# Predictions of a model fitted to DFT for possibly hypothetical materials (not calculations)

crystal  symmetry  system  method  result
Sb2(SO4)3 (antimony sulfate)  R-3c  (01-12) facet  an ML model of the study of adsorption in HSE06+D4 (starting from r2SCAN's structures)  energy of adsorption of NH3 from the D4-corrected HSE06 hybrid functional -1.25 eV
TlSnI3 (thallium tin triiodide)  P63/mmc  (10-16) facet  ML-r2SCAN  r²SCAN ΔE_ads(H) 1.22 eV
GaV2  I4/mcm  (110) facet  ML-r2SCAN  OH adsorption energy (r2SCAN) -1.76 eV
LaMgAuZn2  Imm2  (121) facet  ML-RPBE  RPBE-calculated hydrogen adsorption energy ΔE_H* -0.25 eV